Predictions of a model fitted to DFT for materials that may not exist (not simulated directly):

Calculations on SiC (110) [F-43m]/CdS (10-10) [P6_3mc] with ML-r²SCAN+rVV10 with HSE06 band edges yield a valence band step from CdS to SiC of 0.17 eV.